These calculated values have been blurred a little, so none is exact

compound; symmetry; system; functional; remark; result
bixbyite Y2O3; -; F substituting for O next to a Hf atom occupying an Y site; approximate HSE06; -; energy released by the reaction F_O(-1) + Hf_Y(0) → F_O–Hf_Y(-1) 0.15 eV
ferroelectric orthorhombic HfO2; -; nearest-neighbour configuration of F substituting for O and Al at a site normally held by Hf; approximate HSE06; -; ε(0/-2) above the valence band maximum 5.35 eV
wurtzite GaN; -; arsenic atom occupying a nitrogen site next to a N_i interstitial; approximate HSE06; As_N–N_i(+3) has rearranged away from the named sites; binding energy with the Fermi level at the valence band's top 1.51 eV
silicon; -; Pt substituting for Si with the Zn_Si substitutional defect as its nearest neighbour; approximate HSE06; -; binding energy in the neutral charge state 2.27 eV
monoclinic ZrO2; -; complex of substitutional calcium on the zirconium sublattice and substitutional nitrogen on the oxygen sublattice; approximate HSE06; -; pair binding energy at total charge -3 0.14 eV
bixbyite In2O3; -; C on O's site next to Sn on In's site; approximate HSE06; -; pair binding energy for a Fermi level at the conduction band's bottom 0.42 eV
wurtzite AlN; -; nearest-neighbour pair of C on the N sublattice and B on the Al sublattice; approximate HSE06; "B_Al–C_N(+5) has rearranged away from the named sites; B_Al–C_N(+5) may not be converged; B_Al–C_N(+3) has rearranged away from the named sites"; thermodynamic +5/+3 level above the valence band 0.82 eV
low quartz (SiO2); -; interstitial O next to interstitial O; approximate HSE06; -; ε(+1/0) − E_V 0.69 eV
HfZrO4; Pc; Ti on Hf's site, an ordered alloy; approximate HSE06; -; thermodynamic +1/0 level above the valence band 0.97 eV
wurtzite BeO; -; interstitial Ge atoms in the 0 charge state; approximate r2SCAN; -; long-range migration barrier (within the (0 0 1) plane) 0.81 eV
cubic ZnTe; -; H interstitial next to an extra, interstitial H atom; approximate HSE06; -; binding energy (positive if they attract) (Fermi level at the conduction band's bottom) 0.58 eV
tetragonal SrTiO3; -; Cl_O–V_O complex in the +3 charge state; approximate r2SCAN; The guest and the vacancy have formal charges of one sign, so they may repel, and be kept together only by the definition; hopping barrier for long-range diffusion (in all three dimensions) 0.74 eV
CuAu-type InGaAs2; -; Si_Ga substitution beside carbon at an arsenic site, an ordered alloy; approximate HSE06; C_As–Si_Ga(0) can rearrange into a lower defect; binding energy (positive if they attract) (C_As(-1) + Si_Ga(+1) → C_As–Si_Ga(0)) 0.45 eV
cubic GaAs; -; Li_i interstitial beside Si on the As site; approximate HSE06; -; charge-neutral pair binding energy 1.84 eV
cuprite Cu2O; -; mobile interstitial Br in charge state -1; approximate r2SCAN; The lowest form's or the saddle's largest moves, in the smaller cell and then in HSE06, add up to over 0.8 Å, so HSE06's value is less sure; kinetic barrier to long-range diffusion (in all three dimensions) 0.25 eV
orthorhombic Si2N2O; -; single N vacancy directly beside the F-on-O substitution; approximate HSE06; F_O–v_N can rearrange into a lower defect; transition level above valence band (-1/-2) 5.16 eV